Estimates, from a fitted model

Columns: ML-estimated transverse sound velocity [km/s]; ML-estimated Debye temperature [K]; ML-estimated polycrystalline bulk modulus [gigapascals]; ML-estimated shear modulus μ [GPa]
CaV2C is 3.82 457 120 61
ScZnPt2Sb2 is 2.06 241 120 40.6
RbMo3S3 is 2.07 229 38 21.0
RbRh3Br10 is 1.39 142 18 9.4
ZrSnRu is 2.65 313 160 67
TmW2 is 2.17 266 180 73
K3TlO2 is 1.74 201 27 11.6
La2S5O18 is 2.43 346 50 21.9